Estimates from a network trained on simulations:

formula, symmetry, functional, maximum piezoelectric energy-harvesting figure of merit (FOM) [GPa]
K₂LiAsO₄, No. 19, ML-r2SCAN, 0.32
Zn₂Sn₂SbAs₃, No. 5, ML-r2SCAN+rVV10 and r2SCAN, 0.06
Zn₃Mo₃C₂O₁₄, No. 6, ML-r2SCAN+U and HSE06, 2.84
Zn₂SeO, No. 5, ML-r2SCAN, 1.79
KCaBe2(BS3)2F, Cc, ML-r2SCAN, 0.66
BaLaAsS, No. 160, ML-r2SCAN+rVV10 and r2SCAN, 0.20
WO(AsO₄), No. 19, ML-r2SCAN+U and HSE06, 0.78
LiSnRhF₆, No. 149, ML-r2SCAN+U and HSE06, 1.90
ordered Mg₀.₂₅Cd₀.₇₅S, No. 215, ML-r2SCAN+rVV10 and r2SCAN, 1.57
MnTi₇O₁₆, No. 25, ML-r2SCAN, 1.37
KCdNiBi₂O₆, No. 4, ML-r2SCAN+U and HSE06, 3.68
Mg₂HgCdSe₄, No. 121, ML-r2SCAN+rVV10 and r2SCAN, 1.02